Estimated by a model fitted to DFT

[ML-estimated r2SCAN+rVV10] CsCl-type ThTe(110)/tetragonal ZnGa2Se4(100) interface (remark: this method failed a lab check: work of separation): work of separation = 1.04 J/m²
[ML-estimated r2SCAN+rVV10] NiAs-type RhTe(10-11)/tetragonal ScVO4(100) interface (remark: this method failed a lab check: work of separation): work of separation = 0.4 J/m²
[ML-estimated r2SCAN+rVV10] TaN(11-20) [P-62m]/trigonal BaMg2Sb2(10-11) interface (remark: this method failed a lab check: work of separation): work of separation = 1.04 J/m²
[ML-estimated r2SCAN+rVV10] L12 CuAu3(110)/bcc Mo(111) interface: work of separation = 4.01 J/m²
[ML-estimated r2SCAN+rVV10] tetragonal Ca4Sb2O(001)/cubic BaZrO3(100) interface: work of separation = 0.89 J/m²
[ML-estimated r2SCAN+rVV10] cubic Sc3InN(111)/cubic GaSb(110) interface (remark: this method failed a lab check: work of separation): work of separation = 1.89 J/m²
[ML-estimated r2SCAN+rVV10] trigonal Sm2O2S(0001)/cubic ZnS(111)B interface: work of separation = 0.58 J/m²
[ML-estimated r2SCAN+rVV10] body-centered tetragonal In(001)/cubic TaC(100) interface: work of separation = 1.13 J/m²